| compound | space group | theory | reflectance at a wavelength of 650 nm [%] |
|---|---|---|---|
| Y$_{2}$RuIrSn$_{2}$ | Pmc2$_{1}$, orthorhombic | ML-r²SCAN | 47 |
| Ca$_{5}$Pt$_{2}$Cu | I4/mcm, tetragonal | ML-r²SCAN | 60 |
| Ti$_{3}$In$_{2}$Bi | P$\bar{6}$2m, hexagonal | ML-r²SCAN | 50 |
| YLiCu$_{2}$Ga$_{2}$ | P$\bar{3}$m1, trigonal | ML-r²SCAN | 74 |
| Y2Ni3CuTi4 | P-4m2 | ML-r²SCAN | 52 |
| La$_{2}$Ag$_{2}$SbGe | P3m1, trigonal | ML-r²SCAN | 51 |
| Sr$_{12}$Sc$_{10}$NiPt | Pm, monoclinic | ML-r²SCAN | 56 |
| Zr$_{10}$AlTe$_{2}$C$_{4}$N$_{4}$ | P3m1, trigonal | ML-r²SCAN | 55 |
| ZrRhTa | Imma, orthorhombic | ML-r²SCAN | 60 |
| Ho$_{3}$IrAg | Cmcm, orthorhombic | ML-r²SCAN | 56 |
| ScCu$_{2}$Al$_{4}$Si | Pmm2, orthorhombic | ML-r²SCAN | 59 |
| Mg$_{18}$Ni$_{27}$Ru$_{5}$O$_{10}$ | Immm, orthorhombic | ML-r²SCAN | 55 |
| La$_{2}$ScZn$_{3}$ | P4/mmm, tetragonal | ML-r²SCAN | 59 |
| Y$_{2}$Rh$_{6}$SiB | Fm$\bar{3}$m, cubic | ML-r²SCAN | 57 |
| SrGe$_{3}$ | R$\bar{3}$m, rhombohedral | ML-r²SCAN | 65 |
| CsTi$_{7}$Bi$_{3}$ | Cmmm, orthorhombic | ML-r2SCAN+rVV10 | 49 |